In2AlSb3 (I-4m2), Sb interstitial by ML-HSE06 (remark: further charges may be stable) → transition level above valence band (0/-1) 0.70 eV
RhBiSe (C2), Rh vacancy by ML-HSE06 (remark: further charges may be stable) → transition level above valence band (0/-1) 0.16 eV
BaBiSbO6 (P-31c), Bi-site Pb by ML-HSE06 (remark: further charges may be stable) → transition level above valence band (0/-1) 1.36 eV
Ca2BiVO6 (Cmc21), vanadium-site Ni by ML-r²SCAN with HSE06 band edges (remark: further charges may be stable) → transition level above valence band (0/-1) 1.42 eV
Ge2SiO6 (C2/c), Al on Si's site by ML-r²SCAN with HSE06 band edges (remark: further charges may be stable) → transition level above valence band (0/-1) 2.28 eV
Sr3ScInSb4 (C2/m), Sb vacancy by ML-r²SCAN+rVV10 with HSE06 band edges (remark: further charges may be stable) → transition level above valence band (0/-1) 0.69 eV
CuSCN (copper(I) thiocyanate) (R3m), N-site O by ML-r²SCAN with HSE06 band edges (remark: further charges may be stable) → transition level above valence band (0/-1) 1.49 eV
CdScSbSe (R3m), antisite Cd on the Sc sublattice by ML-HSE06 (remark: further charges may be stable) → transition level above valence band (0/-1) 0.00 eV
AgZn3GaSe5 (P1), antisite Ag on the Zn sublattice by ML-HSE06 (remark: further charges may be stable) → transition level above valence band (0/-1) 0.24 eV
LiInTeS (Cc), Li vacancy by ML-r²SCAN with HSE06 band edges (remark: further charges may be stable) → transition level above valence band (0/-1) 0.52 eV
LaSe2 (lanthanum diselenide) (P21/c), Se-site N by ML-r²SCAN+rVV10 with HSE06 band edges (remark: further charges may be stable) → transition level above valence band (0/-1) 0.02 eV
Ba2Nb2O7 (P-1), Nb vacancy by ML-HSE06 (remark: further charges may be stable) → transition level above valence band (0/-1) 2.54 eV